Task: estimate the ML-r²SCAN+rVV10 result for a-Nb0.33Te0.67 (remark: a learned potential made the glass).
Answer: material density 5.76 g/cm3

Q: What does ML-r²SCAN with hybrid band edges give for InAs covered by a-Si0.7La0.3O1.13N0.48 (remark: a learned potential made the glass; this method failed a lab check)?
A: The conduction-edge offset (Si0.7La0.3O1.13N0.48 relative to InAs) is 3.81 eV.

Task: estimate the ML-r²SCAN+rVV10 result for Rb12Pr10Se3S20 (space group P2).
Answer: E_form -2.00 eV atom⁻¹

Q: What does ML-r2SCAN meta-GGA give for a Cu3Lu electrode on a-ZrO2 (remark: a learned potential made the glass; this method failed a lab check)?
A: The metal gate effective work function is 3.69 eV.

Task: estimate the ML-r2SCAN meta-GGA result for a largely disordered Al3Pt electrode on a-Al2O3, interfacial oxygen 7 nm⁻² (remark: a learned potential made the glass).
Answer: unrelaxed work of separation 2.87 J m⁻²

Q: What does ML-r2SCAN meta-GGA give for a pair of Pt_Ca and Ca_Pt antisite defects in Ba4Ca3Hf3MgPt3 (space group P1) (charge: 0)?
A: The E_f (close antisite pair) is 2.07 eV.

Task: estimate the ML-r²SCAN+rVV10 result for ZnInGaS4 (space group R-3c).
Answer: E_form -0.79 eV atom⁻¹

Q: What does ML-r²SCAN+rVV10 give for SrAgPoCl (space group R-3m)?
A: The CBM effective mass is 0.203 m0.